Estimates from a network trained on simulations for possibly hypothetical materials (not simulated directly).

| crystal | symmetry | method | electron effective mass [m₀] |
|---|---|---|---|
| Sr5Te4S | I4/mmm | ML-r2SCAN+rVV10 | 0.39 |
| Ca3TeO6 | R3 | ML-r2SCAN | 0.56 |
| Cs2KPdBr5 | P-1 | ML-r2SCAN+rVV10 | 3.4 |
| Mg2Nb2Cd2PtO11 | Cc | ML-r2SCAN | 1.81 |
| Sr2LaNbN4 | P-421c | ML-r2SCAN | 0.76 |
| BaCuO2 | C2/m | ML-r2SCAN | 4.8 |
| BiInWO6 | P-31c | ML-r2SCAN | 0.63 |
| Cs4AuBr3 | Cmmm | ML-r2SCAN+rVV10 | 0.78 |
| CsLi3Cu2As2 | Pm | ML-r2SCAN+rVV10 | 0.34 |
| K2Na4MnCu2O8 | Pmmm | ML-r2SCAN+U | 2.8 |
| C10H6N6O3 | P2_1/c | ML-r2SCAN+rVV10 | 6.8 |
| AuGe(PO4)2 | C2/m | ML-r2SCAN | 5.3 |
| fergusonite YVO4 | - | ML-r2SCAN | 2.9 |
| Ba3Sc2IrO9 | P-3m1 | ML-r2SCAN | 1.94 |
| Rb3Cd3AsRh2I12 | C222_1 | ML-r2SCAN+rVV10 | 0.90 |
| Ga2CdO4 | I4_1/a | ML-r2SCAN | 0.245 |
| NpSeSF2 | P-1 | ML-r2SCAN+rVV10 | 7.0 |
| C10H12ClCuNO4 | P-1 | ML-r2SCAN+rVV10 | 23.4 |
| Na8Tl4Ga3FeO16 | P-1 | ML-r2SCAN+U | 0.37 |
| ScCuPtSe3 | P2_12_12_1 | ML-r2SCAN | 0.71 |
| Hf(BH4)2F2 | I-4 | ML-r2SCAN+rVV10 | 1.64 |
| KHS2O5 | I4/mmm | ML-r2SCAN | 2.8 |
| RbZnScF6 | Imma | ML-r2SCAN | 1.52 |
| RbAgPuSe3 | I-42m | ML-r2SCAN | 8.8 |
| Mg3BeSe4 | P-43m | ML-r2SCAN+rVV10 | 0.252 |
| BaS2F10 | C2/c | ML-r2SCAN+rVV10 | 3.8 |
| Fr2RbYNF9 | P3 | ML-r2SCAN | 20.2 |
| C12H20N12Na2NiO18 | P-1 | ML-r2SCAN+rVV10 | 20.7 |
| Sr3Sm4O9 | R3 | ML-r2SCAN | 0.54 |
| Ca8N4Br3Cl | R-3m | ML-r2SCAN+rVV10 | 0.62 |
| AlPSe3 | C2/m | ML-r2SCAN+rVV10 | 0.37 |
| K2AgRhCl6 | P-3m1 | ML-r2SCAN+rVV10 | 1.37 |